Predictions of a model fitted to DFT for known or invented materials.

With ML-r²SCAN, we obtain for Pt12Al32La3Sr9 (space group P-3m1) a Drude plasma frequency of 2.72 eV.
With ML-r²SCAN, we obtain for Cr4MnCuTe8 (space group F-43m) a shear elastic modulus of 20.9 GPa.